Approximate values from a learned model for materials that may not exist (not first-principles results):

ML-HSE06 hybrid DFT run on SrBa2B3O3N3 (Cc) finished: predicted band-gap energy = 4.46 eV
ML-HSE06 hybrid DFT run on Zn3Mg7Cs10As10 (C222) finished: predicted band-gap energy = 1.52 eV
ML-DD-r2SCANH with spin-orbit coupling run on Li2PbTeO6 (R-3) finished: predicted band-gap energy = 3.69 eV
ML-HSE06 hybrid DFT run on H5C3N5 (C2/m) finished: predicted band-gap energy = 4.47 eV
ML-HSE06 hybrid DFT run on Na3LiBe2H8 (P-3m1) finished: predicted band-gap energy = 5.88 eV
ML-HSE06 hybrid DFT run on Sb4CrPTe2O12 (P1) finished: predicted band-gap energy = 3.18 eV
ML-G0W0 with spin-orbit coupling run on La12Cu5Bi (Immm) finished: predicted band-gap energy = 0.55 eV
ML-HSE06 hybrid DFT run on K3B12H12Br (R-3m) finished: predicted band-gap energy = 6.27 eV
ML-HSE06 hybrid DFT run on Ga8Cd3Se10S2 (P-43m) finished: predicted band-gap energy = 1.52 eV
ML-HSE06 hybrid DFT run on Cr3CaNa3VBr6Cl6 (P1) finished: predicted band-gap energy = 2.33 eV
ML-HSE06 hybrid DFT run on NbZr2Ca3N6 (C2/m) finished: predicted band-gap energy = 0.00 eV
ML-HSE06 hybrid DFT run on Ga2SrSi2O8 (C2/c) finished: predicted band-gap energy = 5.92 eV
ML-HSE06 hybrid DFT run on SnNiCa2O6 (Fm-3m) finished: predicted band-gap energy = 1.29 eV
ML-HSE06 hybrid DFT run on Hf3Ni2Nd4 (C2/m) (remark: 4f levels left out) finished: predicted band-gap energy = 0.00 eV
ML-HSE06 hybrid DFT run on Cd3SiAs6 (Pnn2) finished: predicted band-gap energy = 1.14 eV
ML-HSE06 hybrid DFT run on CdH2SeBr2 (Cmc2_1) finished: predicted band-gap energy = 3.90 eV
ML-HSE06 hybrid DFT run on tetraphosphorus hexasulfide (F-43m) finished: predicted band-gap energy = 2.97 eV
ML-HSE06 hybrid DFT run on C11H16Zr2O5S (P-1) finished: predicted band-gap energy = 4.10 eV
ML-HSE06 hybrid DFT run on TiSi2N4 (Fd-3m) finished: predicted band-gap energy = 3.42 eV
ML-HSE06 hybrid DFT run on Cr4NiMgSe8 (F-43m) finished: predicted band-gap energy = 1.05 eV
ML-HSEsol run on Pt3Na4O8 (R-3m) finished: predicted band-gap energy = 2.87 eV
ML-HSE06 hybrid DFT run on VNaS2F2 (P2_1/m) finished: predicted band-gap energy = 0.95 eV
ML-HSE06 hybrid DFT run on AlVSe4 (P-42c) finished: predicted band-gap energy = 1.38 eV
ML-HSE06 hybrid DFT run on MoCa6O8 (P6_3/m) finished: predicted band-gap energy = 1.88 eV